{"formula": "monoclinic ZnCd₂Se₃", "sg": "#9", "xc": "ML-r2SCAN+rVV10", "shear wave velocity [km s⁻¹]": 1.82}
{"formula": "triclinic C₂₂H₂₄N₂O₆Se", "sg": "#1", "xc": "ML-r2SCAN+rVV10", "V/N [Å³ per atom]": 9.16}
{"formula": "monoclinic BeNaLiAsS₄", "sg": "#7", "xc": "ML-HSE06 hybrid DFT", "theoretical density [g/cm³]": 2.38}
{"formula": "tetragonal ZrI₄O₁₂", "sg": "#85", "xc": "ML-r2SCAN+rVV10", "energy separation between the two lowest conduction bands [eV]": 0.06}